PuBi$_{3}$PrO$_{8}$ [Cm] by ML-HSE (remark: 4f levels left out) → estimated band gap E$_{g}$ 2.74 eV
Sb$_{2}$AsSe$_{2}$ [C2/m], O substitutional on Se (O$_{\mathrm{Se}}$), optimal growth conditions for forming the defect by ML-r²SCAN+rVV10 with HSE06 band edges (remark: further charges may be stable) → defect formation energy E^f for a mid-gap Fermi level 0.70 eV
Mo$_{3}$Sc$_{2}$O$_{12}$ [P4/nmm] by ML-evGW0 → estimated band gap E$_{g}$ 6.06 eV
MgSr$_{3}$Te$_{4}$(110) slab [P4/mmm], from the bulk band edges by ML-HSE → IP 4.77 eV
CoAl$_{6}$Sr$_{3}$O$_{13}$ [Pccn] by ML-r²SCAN → high-frequency dielectric constant 2.95
Hg0.375Cd0.625Te/In0.875Al0.125Sb on CdTe(001) by ML-HSE06 + spin-orbit coupling (remark: this method failed a lab check) → E$_{c}$(second layer) - E$_{c}$(first layer) 0.09 eV
SnBa$_{3}$P$_{3}$(001) slab [P2$_{1}$/c], from the bulk band edges by ML-r²SCAN+rVV10 → IP 2.70 eV
AlNaS$_{2}$ [R$\bar{3}$m] by ML-r²SCAN+rVV10, without spin-orbit coupling, over all directions → electron band mass 0.50 m_e
VCaLiO$_{4}$(110) slab [P4$_{3}$22] by ML-r²SCAN → IP 6.42 eV
film of double perovskite tricalcium tungstate (10$\bar{1}$) on hexagonal scandium diboride (11$\bar{2}$0) by ML-r²SCAN+rVV10 (remark: this method failed a lab check) → W$_{sep}$ 2.66 J/m2
Al$_{0.75}$Ga$_{0.25}$P–In$_{0.5}$Al$_{0.1875}$Ga$_{0.3125}$P heterointerface, pseudomorphic on In$_{0.5625}$Ga$_{0.4375}$P(001) by ML-HSE06 + spin-orbit coupling (remark: this method failed a lab check) → E$_{v}$(first layer) - E$_{v}$(second layer) -0.11 eV
GeAsSbSeS glass (atomic ratio Ge:As:Sb:Se:S = 12:18:13:44:13) by ML-r²SCAN+D3 (remark: a learned potential made the glass) → ΔE$_{f}$ -0.13 eV per atom
YF$_{3}$ [P6$_{3}$/m], S substitutional on F (S$_{\mathrm{F}}$) by ML-HSE (remark: further charges may be stable) → (0/-1) level relative to the valence band maximum 5.49 eV
monoclinic TbCo₂Cu₅Ge₂PbSe₁₁ [#4], at 300 kelvin by ML-r²SCAN+rVV10 → lattice thermal conductivity without isotope scattering 0.58 W m-1 K-1
HfNi on amorphous SiO2 by ML-r²SCAN (remark: a learned potential made the glass; this method failed a lab check) → WF_eff 3.79 eV
Ru$_{8}$Sn$_{3}$(113) slab [C2/m] by ML-r²SCAN → workfunction 4.67 eV
AlMnEr(110) slab [Imma] by ML-r²SCAN → surface energy per unit area 1.52 J/m2
rhombohedral Ba$_{3}$As$_{2}$O$_{8}$ (0001)/triclinic HZO (001) [baddeleyite (001)] stack by ML-r²SCAN+rVV10 with HSE06 band edges → E$_{v}$(film) - E$_{v}$(substrate) -0.08 eV
film of tetragonal Cu$_{2}$CdSiTe$_{4}$ (001) on rock-salt lanthanum bismuthide (100) by ML-r²SCAN+rVV10 (remark: this method failed a lab check) → W$_{sep}$ 0.79 J/m2
NiBBi [P2$_{1}$/m] by ML-r²SCAN (remark: without LO-TO splitting) → highest Γ-point phonon frequency 843 cm⁻¹
ordered La$_{3}$In$_{0.5}$Al$_{0.5}$(110) slab [P4/mmm] by ML-GGA-PBEsol → workfunction 2.82 eV
c-BN (110)–LaPd$_{3}$ interface by ML-r²SCAN with HSE06 band edges (remark: this method failed a lab check) → Schottky barrier Φ$_{n}$ 2.18 eV
palladium (111)/carbon (001) (diamond type) by ML-r²SCAN+rVV10 with HSE06 band edges → Schottky barrier Φ$_{n}$ 4.44 eV
Os(0001) on WSi2(001) (molybdenum disilicide structure) by ML-r²SCAN+rVV10 (remark: this method failed a lab check) → W$_{sep}$ 4.83 J/m2